To the reader: each result here is what a machine-learned model estimates the named functional would give, not a calculation or measurement. Some random noise has been added.

Property: association energy (energy released on pairing, with all species neutral); system: the W_Si substitutional defect paired with one O atom in an interstitial position at nearest-neighbour distance in Si (Fd-3m); ML-predicted HSE06 value: 0.6 eV.
As for Re occupying one Si site next to Hf on a host lattice site in Si, the neutral binding energy (referenced to the two isolated neutral defects, positive if pairing is favoured) with ML-predicted HSE06 comes out at 1.78 eV.
The ML-predicted HSE06 value of the defect-pair binding energy for the Cr interstitial and a single Mg atom replacing Si in adjacent positions in the SiGe (F-43m) lattice (remark: all defects neutral) is about 2.00 eV.
Result for silicon containing an extra Na atom between lattice sites attached to the As4V complex (remark: all defects neutral), ML-predicted HSE06 level, stepwise interstitial binding energy: about 1.9 eV.
Method: ML-predicted HSE06; property: pair binding strength (energy by which the neutral pair lies below its separate neutral constituents); structure: SiGe (F-43m) containing the Sc interstitial and P at a site normally held by Ge as nearest neighbours; value: 0.8 eV.
